Estimated by a model fitted to DFT

1. Nb₂C (100) on a CaH₂ (001) substrate: ML-predicted r2SCAN+rVV10 (remark: this method failed a lab check: work of separation) work of separation 1.8 J/m²
2. hexagonal BN (0001) on a TlAgTe (001) substrate: ML-predicted r2SCAN+rVV10 work of separation 0.3 J/m²
3. ZrB₁₂ (110) on a ScPdSb (110) substrate: ML-predicted r2SCAN+rVV10 (remark: this method failed a lab check: work of separation) work of separation 2.7 J/m²
4. Ni₂Ge (101) on a PbI₂ (0001) substrate: ML-predicted r2SCAN+rVV10 (remark: this method failed a lab check: work of separation) work of separation 0.5 J/m²
5. Ti₈C₅ (01-12) on a Si (100) substrate: ML-predicted r2SCAN+rVV10 (remark: this method failed a lab check: work of separation) work of separation 2.6 J/m²
6. InTaO₄ (010) on a Si₂N₂O (110) substrate: ML-predicted r2SCAN+rVV10 work of separation 2.8 J/m²
7. R32 Ni3S2(10-11) on P6222 TaGe2(10-11): ML-predicted r2SCAN+rVV10 work of separation 1.7 J/m²
8. Pm-3m ErMg(110) on P63/mcm Ta5N6(0001): ML-predicted r2SCAN+rVV10 work of separation 2.9 J/m²
9. Pnma SrNbO3(100) on F-43m ZnSe(110): ML-predicted r2SCAN+rVV10 (remark: this method failed a lab check: work of separation) work of separation 1 J/m²
10. Cmmm Ta5B6(010) on I41/amd Sn(110): ML-predicted r2SCAN+rVV10 work of separation 2.7 J/m²
11. hexagonal Co (10-10) on a MoSi₂ (001) substrate: ML-predicted r2SCAN+rVV10 work of separation 3.9 J/m²
12. HfS₃ (001) on an InP (110) substrate: ML-predicted r2SCAN+rVV10 work of separation 0.2 J/m²